ML-r²SCAN+rVV10 with HSE06 band edges gives tetragonal MoO2(100) on top of perovskite CaSnO3(010) (remark: this method failed a lab check) a Schottky barrier height for electrons of 1.20 eV.
ML-r²SCAN+rVV10 with HSE06 band edges gives bcc W(100) on top of orthorhombic Bi2TeO5(100) (remark: this method failed a lab check) a Schottky barrier height for electrons of 1.29 eV.